| Formula | Space group | Method | Resistivity ρ at 300 K [μΩ cm] |
|---|---|---|---|
| DyZnSn | #186 | ML-PBEsol with spin–orbit coupling | 25.4 |